# Machine-learning estimates

With ML-r2SCAN with HSE06 band edges, we obtain for NiP₃ in contact with CdSe(0001) (remark: this method failed a lab check) an electron injection barrier of 0.06 eV. Calculations on 1L-BiOI in contact with PdTe₂ with ML-r2SCAN+rVV10 with HSE06 band edges (remark: this method failed a lab check) yield an electron injection barrier of -0.06 eV. Calculations on Se₆₀P₂₀Ta₁₂Zn₈ glass with ML-r²SCAN (remark: a learned potential made the glass) yield a low-frequency dielectric constant of 12.6. With ML-r²SCAN, we obtain for Rb₄Cr₆O₁₂(TeO₆)(TeO₃)₂ (Pca2₁, No. 29) a predicted band-gap energy of 1.53 eV. Calculations on LuMnO(PO₄) (P-1, No. 2) with ML-r2SCAN+U and HSE06 yield an ε(0) of 10.2. With ML-r2SCAN+rVV10, we obtain for Mg₃ZnSiGe₁₈H₁₂O₁₀ (P-1, No. 2) a mh* of 1.01 mₑ. With ML-r2SCAN+rVV10, we obtain for orthorhombic MoP₂(010) on top of perovskite YScO₃(001) (remark: this method failed a lab check) a work of interfacial separation of 1.40 J/m2. With ML-r2SCAN with HSE06 band edges, we obtain for TaAl₃ in contact with β-Ga₂O₃(-201) (remark: this method failed a lab check) an electron injection barrier of -0.38 eV. With ML-r²SCAN, we obtain for CsTa3Tl2Te9 (P1) (remark: without LO-TO splitting) an ω_max(Γ) of 228 cm⁻¹. With ML-r2SCAN+rVV10, we obtain for Se₅₅S₄₅ glass (remark: a learned potential made the glass) a per-atom formation energy of 0.10 eV per atom. With ML-r²SCAN, we obtain for Hf₂Si in contact with BeTe(110) an energy per unit interface area of 1.02 J/m2. Calculations on substitutional Li on the Zn site in ordered inverse spinel Zn₂TiO₄ (growth conditions giving the lowest defect formation energy) with ML-r2SCAN with HSE06 band edges (remark: further charges may be stable) yield a formation energy (EF = Eg/2) of 0.19 eV. Calculations on KTaO₃/PbHfₓGe₁₋ₓO₃ (x = 0.5), coherently strained to (001)-oriented K₀.₅Na₀.₅TaO₃ with an ML model of a dielectric-dependent hybrid + spin-orbit coupling (remark: this method failed a lab check) yield a VBO (first layer − the second layer) of -0.98 eV. Calculations on Si0.9375Sn0.0625/Si0.8125Ge0.1875 on Ge(001) with ML-HSE06 + spin-orbit coupling (remark: this method failed a lab check) yield a VBO (first layer − the second layer) of -0.03 eV. Calculations on Li2CaBr4 (Cmmm) with ML-r2SCAN, quasi-harmonic to first order yield an αV/3 at room temperature (r2SCAN) of 34.5 10⁻⁶/K. Calculations on Al and Tc on each other's sites in Zn2TcAl (Fm-3m) (charge: 0) with ML-r²SCAN yield a defect formation energy E_form of a closely spaced antisite pair of 0.90 eV.